Estimates, from a fitted model

ML-estimated formation enthalpy [eV atom⁻¹]:
SrMgSi<sub>2</sub>O<sub>6</sub>: -3.33
Sn<sub>3</sub>La<sub>5</sub>: -0.79
K9Al2P5: -0.62
Rb<sub>4</sub>K<sub>6</sub>S<sub>5</sub>: -1.31
NbMgBr<sub>7</sub>: -1.22
P<sub>2</sub>Mo<sub>3</sub>O<sub>11</sub>: -2.20
Sr1.7Ba0.3TiO4: -3.38
HoAs<sub>4</sub>: -0.64
P6/mmm Ni<sub>9</sub>AlMg<sub>2</sub>: -0.23
ZnH<sub>8</sub>Br<sub>2</sub>O<sub>4</sub>: -1.08
Ni<sub>5</sub>Ga: -0.22
Mo<sub>3</sub>ErAs<sub>7</sub>: -0.51
SrMgSn<sub>2</sub>O<sub>6</sub>: -2.51
SrH<sub>4</sub>Br<sub>2</sub>O<sub>2</sub>: -1.55
Ga<sub>3</sub>Y: -0.59
CsGaBr4: -1.50
NbO<sub>2</sub>Br: -2.34
CsGdO2: -2.91
NiBa2O3: -2.35
GaTm₅S₉ (#2): -2.07
Pb<sub>2</sub>NbCl<sub>13</sub>: -1.06
zinc metaborate: -2.52
rock-salt GdO: -3.13
Hf<sub>0.89</sub>Mn<sub>0.11</sub>O<sub>2</sub>: -3.62
KReSe4: -0.55
In<sub>4</sub>C<sub>3</sub>: 0.56
LiCO: -1.34
W<sub>3</sub>Na<sub>2</sub>O<sub>10</sub>: -2.23
Mn<sub>2</sub>TiTe<sub>4</sub>: -0.65
ZnTa<sub>2</sub>Se<sub>6</sub>: -0.82
TbSe<sub>3</sub>: -1.33
F<sub>17</sub>Mn<sub>2</sub>Sc<sub>3</sub>: -3.45